Ca3Ta on a-HfO2 by ML-r2SCAN (remark: a learned potential made the glass; this method failed a lab check) → effective work function 3.2 eV
crystalline HfScC2 on a-HfO2 by ML-r2SCAN (remark: a learned potential made the glass; this method failed a lab check) → effective work function 3.6 eV
Ba3Rh on a-Al2O3, interfacial oxygen 7 nm⁻² by ML-r2SCAN (remark: a learned potential made the glass; this method failed a lab check) → effective work function 3.3 eV
crystalline Ti3Ir on a-ZrO2 by ML-r2SCAN (remark: a learned potential made the glass; this method failed a lab check) → effective work function 3.7 eV
Zr3Os on a-HfSiO4, interfacial oxygen 2 nm⁻² by ML-r2SCAN (remark: a learned potential made the glass; this method failed a lab check) → effective work function 3.9 eV
crystalline Ta3Be on a-Al2O3, interfacial oxygen 2 nm⁻² by ML-r2SCAN (remark: a learned potential made the glass; this method failed a lab check) → effective work function 3.9 eV
crystalline CdNb on a-HfO2 by ML-r2SCAN (remark: a learned potential made the glass; this method failed a lab check) → effective work function 3.7 eV
Ta3Be on a-HfO2 by ML-r2SCAN (remark: a learned potential made the glass; this method failed a lab check) → effective work function 3.7 eV
BeLa on amorphous ZrO2 by ML-r2SCAN (remark: a learned potential made the glass; this method failed a lab check) → effective work function 3.6 eV
AgPt on a-Al2O3, interfacial oxygen 7 nm⁻² by ML-r2SCAN (remark: a learned potential made the glass; this method failed a lab check) → effective work function 6.3 eV
crystalline Ti3AlN4 on amorphous HfO2 with 4.5 O/nm² between them by ML-r2SCAN (remark: a learned potential made the glass; this method failed a lab check) → effective work function 4.8 eV
largely disordered CaNb on a-ZrO2, interfacial oxygen 4.5 nm⁻² by ML-r2SCAN (remark: a learned potential made the glass; this method failed a lab check) → effective work function 3.5 eV
TaSb on a-HfO2 by ML-r2SCAN (remark: a learned potential made the glass; this method failed a lab check) → effective work function 4.5 eV
crystalline TiZrC2 on a-HfSiO4 by ML-r2SCAN (remark: a learned potential made the glass; this method failed a lab check) → effective work function 4.8 eV
AgIr on a-Al2O3, interfacial oxygen 4.5 nm⁻² by ML-r2SCAN (remark: a learned potential made the glass; this method failed a lab check) → effective work function 5.5 eV
CrY on a-HfSiO4, interfacial oxygen 2 nm⁻² by ML-r2SCAN (remark: a learned potential made the glass; this method failed a lab check) → effective work function 3.7 eV